Formula & Symmetry & System & Functional & Result \\
\hline
BaZr3O4F6 & Fm-3m & - & ML-DFT-r2SCAN & bulk modulus 156 GPa \\
tetragonal ScRu$_{2}$Al & #123 & (101) slab & ML-DFT-r2SCAN & work function 4.00 eV \\